Within ML-r²SCAN+rVV10, Ti28Bi3.7W1.7O66.6 glass (remark: a learned potential made the glass) is found to have a density of 4.82 g/cm³.

amorphous Cu76K24 was studied in ML-DFT (r2SCAN) (remark: a learned potential made the glass), where its density equals 5.30 g/cm³.

Ti20.7Ba9.1Si6.5O63.6 glass was studied in ML-r²SCAN+rVV10 (remark: a learned potential made the glass), where its density equals 4.08 g/cm³.

Within ML-r²SCAN+rVV10, Al17.4B10.7Ca9.9Si3.3O58.7 glass (remark: a learned potential made the glass) is found to have a density of 2.70 g/cm³.

Within ML-r²SCAN+rVV10, amorphous Ti83P17 oxide (remark: a learned potential made the glass) is found to have a density of 3.56 g/cm³.

Within ML-r²SCAN+rVV10, Ti31.3Ba3.1O65.6 glass (remark: a learned potential made the glass) is found to have a density of 4.13 g/cm³.

antimony-tellurium-selenium glass (29 at.% Sb, 35 at.% Te and 36 at.% Se) was studied in ML-r²SCAN+rVV10 (remark: a learned potential made the glass), where its density equals 5.51 g/cm³.

Nb24.2Lu12.5O31.7N31.7 glass was studied in ML-r²SCAN+rVV10 (remark: a learned potential made the glass), where its density equals 6.67 g/cm³.

germanium-arsenic-selenium glass (51 at.% Ge, 27 at.% As and 22 at.% Se) was studied in ML-r²SCAN+rVV10 (remark: a learned potential made the glass), where its density equals 4.96 g/cm³.

amorphous Si69C31 oxide was studied in ML-r²SCAN+rVV10 (remark: a learned potential made the glass), where its density equals 2.28 g/cm³.

Within ML-r²SCAN+rVV10, Al22.5Hf9.3W3.9O64.2 glass (remark: a learned potential made the glass) is found to have a density of 5.64 g/cm³.

Within ML-DFT (r2SCAN), glassy nickel-tungsten-phosphorus (63 at.% Ni, 24 at.% W and 13 at.% P) (remark: a learned potential made the glass) is found to have a density of 11.88 g/cm³.

Within ML-r²SCAN+rVV10, In24.7Ti12.7O62.5 glass (remark: a learned potential made the glass) is found to have a density of 5.97 g/cm³.

amorphous As29Te33Se38 was studied in ML-r²SCAN+rVV10 (remark: a learned potential made the glass), where its density equals 4.94 g/cm³.

glassy titanium-tantalum-cobalt (58 at.% Ti, 34 at.% Ta and 8 at.% Co) was studied in ML-DFT (r2SCAN) (remark: a learned potential made the glass), where its density equals 9.15 g/cm³.

amorphous In oxynitride with 60% N was studied in ML-r²SCAN+rVV10 (remark: a learned potential made the glass), where its density equals 6.84 g/cm³.

amorphous Si72Al18B10 oxide was studied in ML-r²SCAN+rVV10 (remark: a learned potential made the glass), where its density equals 2.25 g/cm³.

Within ML-r²SCAN+rVV10, In22.2Zn13.2Al7.2O57.4 glass (remark: a learned potential made the glass) is found to have a density of 5.96 g/cm³.

Within ML-r²SCAN+rVV10, Si29.1Mg8Ba5.2Al4.7O2.7N50.4 glass (remark: a learned potential made the glass) is found to have a density of 3.43 g/cm³.

Within ML-r²SCAN+rVV10, Hf31.9B1.7O66.4 glass (remark: a learned potential made the glass) is found to have a density of 9.28 g/cm³.

germanium-antimony-selenium glass (38 at.% Ge, 14 at.% Sb and 48 at.% Se) was studied in ML-r²SCAN+rVV10 (remark: a learned potential made the glass), where its density equals 4.95 g/cm³.

Within ML-r²SCAN+rVV10, glassy indium-zirconium (85 at.% In and 15 at.% Zr) (remark: a learned potential made the glass) is found to have a density of 6.75 g/cm³.

Within ML-r²SCAN+rVV10, germanium-silicon-tellurium glass (36 at.% Ge, 52 at.% Si and 12 at.% Te) (remark: a learned potential made the glass) is found to have a density of 4.20 g/cm³.

Within ML-DFT (r2SCAN), iron-tellurium glass (59 at.% Fe and 41 at.% Te) (remark: a learned potential made the glass) is found to have a density of 6.55 g/cm³.